compound & symmetry & functional & ΔE_f [eV atom⁻¹] \\
\hline
B2MgO8PaYb & No. 141 & ML-DFT (r2SCAN) & -3.23 \\
Ag2BaSi2 & No. 129 & ML-DFT (r2SCAN) & -0.19 \\
O4VW & No. 33 & ML-r²SCAN+U & -2.31 \\
F6LiMgV & No. 102 & ML-DFT (r2SCAN) & -3.46 \\
Tutton's salt Cs2Mg(SO4)2·6H2O & - & ML-DFT (r2SCAN) & -1.50 \\
Ni6Si5Zn & No. 71 & ML-DFT (r2SCAN) & -0.36 \\
ordered BaRaScSi0.5Ge0.5O6 & No. 2 & ML-r²SCAN+U & -3.05 \\
Y4AgTe3 & Cmmm & ML-r²SCAN+rVV10 & -1.23 \\
Cd2Ti2Y & No. 139 & ML-DFT (r2SCAN) & -0.08 \\
Bi2O2(SO4) & I-42m & ML-DFT (r2SCAN) & -1.42 \\
Cs5GaSe4 & No. 31 & ML-r²SCAN+rVV10 & -1.29 \\
Ge2O18Rb2V2W3 & No. 20 & ML-r²SCAN+U & -2.25 \\